These calculated values have been blurred a little, so none is exact.

The approximate HSE06 E(dopant in In0.5Ga0.5P) − E(dopant in GaAs) for the In0.5Ga0.5P/GaAs(001) heterojunction with an interfacial F interstitial (at a coverage of 1.56 × 10¹⁴ atoms cm⁻²) is 0.02 eV.
With exchange and correlation described by approximate r2SCAN, the energy of vacancy formation for diffusion of the In_Au-V_Au complex in Au (gold) is 0.3 eV.
Turning to a boron vacancy paired with oxygen on the nitrogen site in c-boron nitride, the approximate PBE0 trap level Et − Ev (−2/−1) amounts to about 3.53 eV.
In the case of LaScO3/CaZrO3 on LaScO3(001), the valence band offset (first layer relative to the second layer) from approximate dielectric-dependent hybrid+SOC is about 0.67 eV.
Using approximate PBE0, we find that the association energy for (Ge_Al-Y_Al) (q = -1) from Ge_Al (q = -1) + Y_Al (q = 0) (energy released on pairing) for yttrium on the aluminum site paired with germanium on the aluminum site in AlN (aluminum nitride) (remark: the host may rearrange around Ge_Al–Y_Al(-1)) is about 0.28 eV.
We consider O on C's site next to O on C's site in 3C-SiC (F-43m), for which the approximate HSE06 metastable trap depth Ec − Et (+3/+4) is 0.8 eV.
Using approximate r²SCAN+rVV10, we find that the work of separation for Pbam PbZrO3(001) on R-3m LaCuO2(01-12) is 0.71 J m⁻².
Applied to SnO/HfSeS bilayer (remark: this method failed a lab check: barrier for holes), approximate r²SCAN+rVV10 with HSE06 band edges gives the valence band offset (bottom layer relative to the top layer) as about 0.3 eV.
For the interface segregation energy with respect to a bulk-like site in GaAs of O replacing As at the interface between Al0.25Ga0.75As and the GaAs(001) substrate (at a coverage of 0.78 × 10¹⁴ atoms cm⁻²), approximate r2SCAN yields -0.57 eV.
The approximate HSE06+SOC result for the conduction band offset (second layer relative to the first layer) of the interface of GaAs with InAlP (In fraction 0.5625), (001) orientation, at the in-plane lattice constant of GaAs is about 0.2 eV.
Approximate r²SCAN with HSE06 band edges Schottky barrier height for holes for crystalline NbVN2 on amorphous HfO2 with 2 O/nm² between them (remark: a learned potential made the glass; doubtful): about 3.33 eV.
What does approximate HSE06 give for the trap depth Ec − Et (0/+2) of C on N's site next to interstitial Ga in wurtzite GaN (P63mc)? 0.83 eV.
